Please note that all values here are machine-learned estimates of the indicated method's results, not actual calculations or measurements. Some random noise has been added.

Turning to Mg on a host lattice site at the Si(001) face beneath a layer of BaGe6 (remark: an idealized interface), the estimated r2SCAN segregation energy (minimum dopant energy over interface sites minus its energy within the semiconductor) amounts to -2.52 eV.
The estimated r2SCAN prediction for the solute segregation energy (energy with the dopant at its preferred interface site less that with it in the semiconductor) of Ge occupying one Si site placed at the NbB2-on-Si(110) interface (remark: an idealized interface) is -0.1 eV.
When the W interstitial at the junction of PtAl2 (relaxed from COD 9009032) and Si(110) (remark: an idealized interface) is treated with estimated r2SCAN, the segregation energy is -3.14 eV.
We consider an interface between amorphous Sc0.6La0.4O1.5 and Si(001) containing an extra Mo atom between lattice sites (remark: an idealized interface; a learned potential made the glass), for which the estimated r2SCAN bulk-to-interface segregation energy is -0.05 eV.
